Machine-learning estimates, not calculations

film of La2O3(0001) [P-3m1] on Ga2Se3(010) [Cc] by estimated r2SCAN+rVV10 → W_sep 0.8 J/m2
film of ZrRu(100) [Pm-3m] on La2O2Te(101) [I4/mmm] by estimated r2SCAN+rVV10 (remark: this method failed a lab check: work of separation) → W_sep 1.5 J/m2
F-43m BeS(110) on R-3m Th3N4(0001) by estimated r2SCAN+rVV10 → W_sep 1.2 J/m2
film of LaRh2(111) [Fd-3m] on Nb5N6(0001) [P63/mcm] by estimated r2SCAN+rVV10 → W_sep 3.5 J/m2
film of HoHg(100) [Pm-3m] on ZnGa2Te4(100) [I-4] by estimated r2SCAN+rVV10 (remark: this method failed a lab check: work of separation) → W_sep 2 J/m2
film of Co2AlSi2(01-11) [P-3m1] on BaO2(001) [I4/mmm] by estimated r2SCAN+rVV10 (remark: this method failed a lab check: work of separation) → W_sep 1.9 J/m2
film of HfN(100) [Fm-3m] on Ni3C(11-23) [R-3c] by estimated r2SCAN+rVV10 → W_sep 3.2 J/m2
Sn(100) on IrO2(110) (rutile structure) by estimated r2SCAN+rVV10 (remark: this method has passed no lab check, and failed one on pairs that react) → W_sep 2.2 J/m2